Rough figures, taken from calculations and perturbed at random

[approximate DFT-HSE06] monoclinic HfO2, yttrium-silicon pair (Y_Hf–Si_Hf): binding energy Eb for (Si_Hf-Y_Hf)⁰ from Si_Hf⁺ + Y_Hf⁻ (energy cost of separating the pair) = 0.22 eV
[approximate DFT-HSE06] wurtzite AlN (space group P63mc), C on N's site next to Zn on Al's site: binding energy Eb for (C_N-Zn_Al)⁻ from C_N⁰ + Zn_Al⁻ (energy cost of separating the pair) = 0.74 eV